Estimates from a network trained on simulations for possibly hypothetical materials

Within ML-r2SCAN with HSE06 band edges, PdCu3 on ZnS(001) (remark: this method failed a lab check) is found to have an electron barrier of 1.55 eV.
Within ML-r2SCAN+D3, amorphous Te84Ge9Ga7 (remark: a learned potential made the glass) is found to have a formation energy of 0.03 eV/atom.
Within ML-r2SCAN meta-GGA, LuTi on amorphous HfO2 (remark: a learned potential made the glass) is found to have a unrelaxed work of separation of 4.09 J/m².
Within ML-r2SCAN with HSE06 band edges, Rh3Se8 on Ge(110) (remark: this method failed a lab check) is found to have an electron barrier of 0.47 eV.
Within ML-r2SCAN+rVV10 with HSE06 band edges, a cubic ScNiBi (110)/cubic lead sulfide (110) stack is found to have a valence offset (film less substrate) of 1.06 eV.
Within ML-r2SCAN meta-GGA, Pt7Sn7La4Li4 (C2, #5) is found to have a shear modulus of 33.7 GPa.
BL CaPSe3 was studied in ML-r2SCAN+rVV10 (remark: this method failed a lab check), where its work of separation equals 0.215 J/m².
Al8Hf3N12 (P-1) was studied in ML-r2SCAN meta-GGA, where its shear modulus equals 120 GPa.